Values estimated by a neural network.

With ML-r2SCAN+rVV10, we obtain for FrCs6Mg4AuSe8 in Cmme, No. 67 (at a temperature of 300 K) a phonon thermal conductivity of the isotopically pure crystal of 0.42 W/m·K. With ML-r2SCAN+rVV10, we obtain for MgBaSn2As4 in I-4 (at 300 K) a phonon thermal conductivity of the isotopically pure crystal of 1.56 W/m·K. Calculations on strontium monoselenide in Pm-3m, No. 221 (at a temperature of 300 K) with ML-r2SCAN+rVV10 yield a phonon thermal conductivity of the isotopically pure crystal of 2.18 W/m·K. Calculations on Ba2Al2O5 in Pbca with ML-r2SCAN yield a r2SCAN-BTE orientationally averaged lattice thermal conductivity at 300 K in the isotopically pure limit of 1.99 W/m·K. With ML-r2SCAN, we obtain for lanthanum iron oxide in P6_3cm, No. 185 (at a temperature of 300 K) a phonon thermal conductivity of the isotopically pure crystal of 6.2 W/m·K. With ML-r2SCAN, we obtain for Cs2Ba2SbAsO6 in P2_1, No. 4 (temperature: 300) a r2SCAN-BTE orientationally averaged lattice thermal conductivity at 300 K in the isotopically pure limit of 0.50 W/m·K. Calculations on SrFe4Cu3Sn4O16 in P-1, No. 2 (at a temperature of 300 K) with ML-r2SCAN+U yield a phonon thermal conductivity of the isotopically pure crystal of 3.3 W/m·K. With ML-r2SCAN, we obtain for Bi2YScS6 in P-43m (at 300 K) a phonon thermal conductivity of the isotopically pure crystal of 1.28 W/m·K. With ML-r2SCAN, we obtain for In6ReO12 in R-3 (at 300 K) a phonon thermal conductivity of the isotopically pure crystal of 2.37 W/m·K. Calculations on LiFeTi2O6 in R3, No. 146 (at a temperature of 300 K) with ML-r2SCAN+U yield a phonon thermal conductivity of the isotopically pure crystal of 6.6 W/m·K. Calculations on NiSrTi2O6 in P4bm, No. 100 (at a temperature of 300 K) with ML-r2SCAN+U yield a phonon thermal conductivity of the isotopically pure crystal of 4.5 W/m·K. With ML-r2SCAN, we obtain for Mo2O6·H2O in Cm, No. 8 (at a temperature of 300 K) a phonon thermal conductivity of the isotopically pure crystal of 3.6 W/m·K. Calculations on Y2OTe2 in C2/m, No. 12 with ML-r2SCAN yield a r2SCAN-BTE orientationally averaged lattice thermal conductivity at 300 K in the isotopically pure limit of 3.3 W/m·K. Calculations on gamma-lithium aluminium oxide with ML-r2SCAN yield a r2SCAN-BTE orientationally averaged lattice thermal conductivity at 300 K in the isotopically pure limit of 19.0 W/m·K. Calculations on LiCa3Si2N5 in C2/c, No. 15 with ML-r2SCAN yield a r2SCAN-BTE orientationally averaged lattice thermal conductivity at 300 K in the isotopically pure limit of 2.43 W/m·K. Calculations on RbNdS4 in P4/nbm, No. 125 with ML-r2SCAN yield a r2SCAN-BTE orientationally averaged lattice thermal conductivity at 300 K in the isotopically pure limit of 2.47 W/m·K. With ML-r2SCAN, we obtain for Ca4CrTaO8 in Cmmm, No. 65 (at a temperature of 300 K) a phonon thermal conductivity of the isotopically pure crystal of 3.3 W/m·K. Calculations on Be4Cd2Te3S3 in P-1 with ML-r2SCAN+rVV10 yield a r2SCAN-BTE orientationally averaged lattice thermal conductivity at 300 K in the isotopically pure limit of 6.5 W/m·K. With ML-r2SCAN+rVV10, we obtain for Na3Mg2UTe6 in C2/m, No. 12 (at a temperature of 300 K) a phonon thermal conductivity of the isotopically pure crystal of 1.29 W/m·K. Calculations on Y3BiS6 in P2_1/m, No. 11 (at a temperature of 300 K) with ML-r2SCAN yield a phonon thermal conductivity of the isotopically pure crystal of 1.37 W/m·K. Calculations on Al3GaSe4S2 in Fddd, No. 70 with ML-r2SCAN+rVV10 yield a r2SCAN-BTE orientationally averaged lattice thermal conductivity at 300 K in the isotopically pure limit of 3.6 W/m·K. Calculations on Ca3ReSnO6 in C2/c, No. 15 (at a temperature of 300 K) with ML-r2SCAN yield a phonon thermal conductivity of the isotopically pure crystal of 2.44 W/m·K. Calculations on BaAl4GeTe8 in P-1 (at 300 K) with ML-r2SCAN+rVV10 yield a phonon thermal conductivity of the isotopically pure crystal of 0.51 W/m·K. With ML-r2SCAN, we obtain for LiAs3O8 in P2_1/c, No. 14 (at a temperature of 300 K) a phonon thermal conductivity of the isotopically pure crystal of 10.6 W/m·K. Calculations on TlBiTe2 in R-3m (at 300 K) with ML-r2SCAN+rVV10 yield a phonon thermal conductivity of the isotopically pure crystal of 0.98 W/m·K. With ML-r2SCAN+rVV10, we obtain for BaTh2P2Se2 in I-4 a r2SCAN-BTE orientationally averaged lattice thermal conductivity at 300 K in the isotopically pure limit of 3.14 W/m·K. With ML-r2SCAN, we obtain for MgCd2Te3 in Cc, No. 9 a r2SCAN-BTE orientationally averaged lattice thermal conductivity at 300 K in the isotopically pure limit of 3.9 W/m·K. With ML-r2SCAN+rVV10, we obtain for BaZn2S3 in Cc, No. 9 a r2SCAN-BTE orientationally averaged lattice thermal conductivity at 300 K in the isotopically pure limit of 1.47 W/m·K. Calculations on orthorhombic CaGe2O5 with ML-r2SCAN yield a r2SCAN-BTE orientationally averaged lattice thermal conductivity at 300 K in the isotopically pure limit of 10.9 W/m·K. Calculations on BiSiTe3 in R-3, No. 148 (at a temperature of 300 K) with ML-r2SCAN+rVV10 yield a phonon thermal conductivity of the isotopically pure crystal of 2.16 W/m·K. With ML-r2SCAN+U, we obtain for YFeTeO6 in P-31c (at 300 K) a phonon thermal conductivity of the isotopically pure crystal of 9.2 W/m·K. Calculations on Hf7Sn8SiO32 in Fmmm, No. 69 (at a temperature of 300 K) with ML-r2SCAN+rVV10 yield a phonon thermal conductivity of the isotopically pure crystal of 13.1 W/m·K.